crystal & symmetry & case & method & remark & result \\
\hline
InVF6 & Fm-3m & - & ML-r²SCAN+U & - & mean field temperature 2.7 K \\
ScSe$_{2}$ & C2/m & nitrogen atom occupying a selenium lattice site (N$_\text{Se}$) & ML-DD-RSH-CAM & further charges may be stable & transition level below conduction band (0/-1) 0.7 eV \\
Cs$_{2}$VF$_{4}$ & I4/mmm & - & ML-r²SCAN+rVV10 & - & predicted least direct gap slope with log volume -3.1 eV \\
Pd$_{3}$AuSe$_{6}$ & R3 & - & ML-r²SCAN+rVV10 & - & cohesive energy 3.5 eV/atom \\
Al$_{4}$RuZn$_{5}$ & P4/mmm & - & ML-r²SCAN & - & reflectance (550 nm) 67 % \\
DySF & P4/nmm & (101) surface & ML-r²SCAN & 4f levels left out & predicted gap at face 1.4 eV \\
a-(In$_{2}$O$_{3}$)$_{0.695}$(ZnO)$_{0.237}$(SnO$_{2}$)$_{0.068}$ & - & - & ML-r²SCAN with HSE06's shift & a learned potential made the glass; this method failed a lab check & refractive index at 633 nm 2.16 \\
NaGaP2O7 & C2 & - & ML-HSE & - & predicted least direct gap 6.8 eV \\
Pr6Nd2O10NF & P1 & - & ML-HSE & 4f levels left out & predicted least direct gap 3.8 eV \\
MgRh2Sb & Fm-3m & - & ML-r²SCAN & - & mean interband ε2 from 800 to 2500 nm 16 \\
AgIn$_{3}$Sb$_{2}$Te$_{2}$ & P$\bar{4}$m2 & aluminum interstitial (Al$_\text{i}$) & ML-r²SCAN+rVV10, against HSE06's band edges & - & defect's deepest level, from the nearer band edge 0.11 eV \\
La2Rh4In3 & Cmce & - & ML-r²SCAN & - & least unscreened plasma energy over polarisations 2.2 eV \\